Estimates from a network trained on simulations for possibly hypothetical materials (not first-principles results).

formula & symmetry & case & method & remark & result \\
\hline
Sn3H3I2BrO3 & No. 12 & - & ML-r2SCAN+rVV10 & - & formation energy -0.97 eV per atom \\
BaLu2O4 & No. 74 & - & ML-r2SCAN & - & electron effective mass 0.59 electron masses \\
hafnium oxysulfide & No. 129 & - & ML-r2SCAN & - & hole mass 0.56 m_e \\
Li4Ca4Sb3As & Pmn21 & - & ML-r2SCANh & - & static dielectric constant 16.1 \\
Pm-3m RbAu(110) on Fd-3m Gd2Ti2O7(100) & - & - & ML-r2SCAN+rVV10 with HSE06 band edges & 4f levels left out & valence offset (film less substrate) 2.99 eV \\
Nd2C2Se & C2/c & (101) surface & ML-r2SCAN & - & surface energy 0.68 J/m² \\
Ca3BN3(11-2) surface & No. 12 & from the bulk band edges & ML-HSE06 & - & ionization energy 3.27 eV \\
KLi2TiCl6 & No. 2 & - & ML-r2SCAN+U+rVV10 & - & electron effective mass 11.0 electron masses \\